None of the values below was calculated or measured; each is a machine-learned estimate of what the named method would yield. Some random noise has been added.

ML-HSE06 | Fe on the B sublattice and Ca on the B sublattice side by side in cubic BN | pair binding energy (neutral charge states, negative if unbound) | about 0.1 eV
Within ML-HSE06, the neutral-pair binding energy for a substitutional In atom and interstitial Ti on neighbouring sites in germanium comes to about 1.5 eV.
Next is a film of Ag(001) on Ta-ended ε-TaN-type TaN(0001) with H at 0.40 monolayer coverage at the interface (remark: not checked against measurements), where ML-r2SCAN puts the relaxed work of separation at 2.3 J/m².
Within the ML-r2SCAN approximation, the segregation energy for the Sb-on-Si substitution where TiAl3 meets Si(111) (remark: an idealized interface) takes the value -1.21 eV.
Note on Au(001) in contact with IrSi(011) (MnP structure) across an interface containing 6.0 atoms/nm² of O (remark: this method has passed no lab check, and failed one on pairs that react): relaxed separation work with ML-r2SCAN+rVV10 is about 1.3 J/m2.
For a system consisting of a defect pair in InGaZnO4 (P2/m) with the Ti_i defect next to the Zr_Ga substitutional defect, the ML-HSE06 defect binding energy (pair and separate parts all uncharged, positive means bound) is -0.2 eV.
If you need the neutral-pair binding energy (positive when the pair is more stable than its separate neutral parts) for an extra Mo atom between lattice sites and an interstitial Fe atom on neighbouring sites in ZnSe, ML-HSE06 gives about 2.00 eV.
This section concerns an extra N atom between lattice sites where Ni3Si meets Ge(111) (remark: an idealized interface), whose dopant segregation energy in ML-r2SCAN is -1.3 eV.
System: a single Sn atom replacing Si directly beside Br substituting for Si in Si (remark: all defects neutral); functional: ML-HSE06; pair binding energy: 0.9 eV.
The ML-HSE06 prediction for the defect-pair binding energy of a vacant Si site with the Se-on-Ge substitution as its nearest neighbour in SiGe (F-43m) (remark: all defects neutral) is about 2.74 eV.
As for the TiN(001)/TiSi-ended Ti5Si3(0001) (Mn5Si3 structure) interface after the addition of N impurities at 9.1e14 cm⁻² (remark: this method has passed no lab check, and failed one on pairs that react), the relaxed interfacial work of separation with ML-r2SCAN+rVV10 comes out at about 1.2 J/m².
Note that the ML-HSE06 binding energy (neutral pair relative to its separate neutral parts, positive if bound) for θ-Al2O3 containing one Cr atom in place of a host Al atom and Te at a site normally held by O as nearest neighbours is 1.79 eV.
For a substitutional Mg atom at the interface that Ge(001) forms with GdSi (FeB type) (remark: an idealized interface), the bulk-to-interface transfer energy (dopant energy at the best interface site minus that in the semiconductor) expected from ML-r2SCAN is -1.8 eV.
This section concerns Au(001) on W2B(101) (CuAl2 structure) with H at 10.5 atoms per nm² trapped beneath the film (remark: not checked against measurements), whose relaxed interfacial work of separation in ML-r2SCAN is 1.6 J/m2.
Property: defect binding energy (pair and separate parts all uncharged, positive means bound); system: the Zn-on-Ti substitution and Sr on the Ti sublattice on neighbouring sites in anatase TiO2; ML-HSE06 value: about -0.4 eV.
With exchange and correlation described by ML-r2SCAN, the dopant segregation energy (positive if the dopant prefers the semiconductor interior to every interface site) for interstitial Sc at the plane of contact between Nb3Ge (A15) and Si(001) (remark: an idealized interface) is about -2.83 eV.
The short answer is that the ML-HSE06 binding energy for the first-neighbour pair formed by Cr at an interstitial site and Te substituting for O in monoclinic ZrO2 (remark: all defects neutral) is 0.30 eV.
The table lists the ML-r2SCAN+rVV10 relaxed interfacial work of separation for the Cu(001)/sinoite-type Si2N2O(010) interface with N at 9.9 atoms per nm² (remark: this method failed its lab check) as 0.9 J/m².
